{"compound": "N-terminated diamond(110)–Mo2C interface", "method": "ML-DFT-r2SCAN", "interfacial energy γ [J/m²]": 5.07}
{"compound": "Ra2HfTiO6", "space_group": "Fm-3m, no. 225", "method": "ML-DFT-r2SCAN", "ΔH_f [eV/atom]": -3.44}
{"compound": "film of Os(0001) on AlF3(01−12) (rhombohedral trifluoride structure)", "method": "ML-r2SCAN+rVV10", "remark": "this method failed a lab check", "reversible work per unit area to separate the interface into two free surfaces [J/m²]": 0.46}
{"compound": "amorphous Si65B29Al6 oxide", "method": "ML-DFT-r2SCAN", "remark": "a learned potential made the glass", "static relative permittivity": 3.77}
{"compound": "AgFeF5", "space_group": "P-1", "method": "ML-r2SCAN and HSE06", "high-frequency relative permittivity": 2.91}
{"compound": "a-Zr15.4In9.4Sn8.7Ge1.4O65.1", "method": "ML-r2SCAN+rVV10", "remark": "a learned potential made the glass", "modulus of elasticity [GPa]": 123}
{"compound": "Rb4Re2O9", "space_group": "P1, no. 1", "method": "ML-r2SCAN0", "ΔH_f [eV/atom]": -1.94}
{"compound": "FeZn3Ta2", "space_group": "Pbcn, no. 60", "method": "ML-DFT-r2SCAN", "mean linear CTE at 300 K [10⁻⁶/K]": 9.9}